Estimates from a network trained on simulations for real and hypothetical materials (not simulated directly)

[ML-r2SCAN+rVV10] Ra2ZnSb2 [Ibam], at 300 K: median lifetime (heat carriers) = 16 ps
[ML-DFT-r2SCAN] tetragonal GdSbO₄ [#141], 300 K: median lifetime (heat carriers) = 13 ps
[ML-DFT-r2SCAN] MgSnAsP [Cc], at 300 K: median lifetime (heat carriers) = 86 ps
[ML-DFT-r2SCAN] triclinic MgPtCl₃F₃ [#2], 300 K: median lifetime (heat carriers) = 12 ps